Surrogate-model predictions

According to ML-estimated r²SCAN+rVV10, Pd(001) on Ti-ended Ti2SnC(0001) (211 MAX structure) (remark: this method has passed no lab check, and failed one on pairs that react) has an interface separation energy of 5.62 J/m².

According to ML-estimated r²SCAN+rVV10, Ba2Nb5O9 (001) (P4/mmm) on top of NiO (100) (Fm-3m) (remark: this method failed a lab check: work of separation) has a work of separation per unit area of 2.27 J/m².

According to ML-estimated r²SCAN+rVV10, Fddd TiGe2(111) on Cmcm SnSe(111) (remark: this method failed a lab check: work of separation) has a work of separation per unit area of 0.76 J/m².

At the ML-estimated r²SCAN+rVV10 level, Lu (0001) (P63/mmc) on top of PbI2 (0001) (P63mc) (remark: this method failed a lab check: work of separation) shows a work of separation per unit area of 1.22 J/m².

According to ML-estimated r²SCAN+rVV10, Rh (111)/BaO-ended BaSnO3 (001) (cubic perovskite structure) (remark: this method failed a lab check: a work of adhesion's change between two substrates) has an interface separation energy of 0.93 J/m².

At the ML-estimated r²SCAN+rVV10 level, Zr(0001) on Ta2Si(112) (CuAl2 structure) (remark: this method has passed no lab check, and failed one on pairs that react) shows an interface separation energy of 4.24 J/m².

At the ML-estimated r²SCAN+rVV10 level, Im-3m Fe(100) on P-3m1 Pr2O2S(01-11) (remark: this method failed a lab check: work of separation) shows a work of separation per unit area of 1.53 J/m².

According to ML-estimated r²SCAN+rVV10, Re (10-10) (P63/mmc) on top of La4O4Se3 (100) (Amm2) (remark: this method failed a lab check: work of separation) has a work of separation per unit area of 1.3 J/m².

According to ML-estimated r²SCAN+rVV10, NbRu (111) (P4/mmm) on top of ZrTe5 (010) (Cmcm) has a work of separation per unit area of 2.06 J/m².

At the ML-estimated r²SCAN+rVV10 level, Fm-3m InTe(110) on R-3m RbSmO2(0001) (remark: this method failed a lab check: work of separation) shows a work of separation per unit area of 0.38 J/m².

At the ML-estimated r²SCAN+rVV10 level, HfB2 (10-11) (P6/mmm) on top of YB12 (111) (Fm-3m) shows a work of separation per unit area of 4.72 J/m².

According to ML-estimated r²SCAN+rVV10, Hf3Al3C5 (0001) (P63/mmc) on top of BeS (111)A (F-43m) (remark: this method failed a lab check: work of separation) has a work of separation per unit area of 2.39 J/m².